Properties predicted by machine learning for known or invented materials.

| Compound | Space group | Case | Theory | Remark | Acceptor level (0/-) below E_c [eV] |
|---|---|---|---|---|---|
| tetragonal ZnP2 | P4_32_12 | silicon replacing phosphorus | ML-DD-RSH-CAM | further charges may be stable | 1.38 |